Surrogate-model predictions

## sapphire (aluminum oxide), Zr<sub>Al</sub>-As<sub>O</sub>
surrogate hybrid DFT (HSE06) results
remark: shallow levels aren't counted
E<sub>CBM</sub> - E(0/1+): 5.15 eV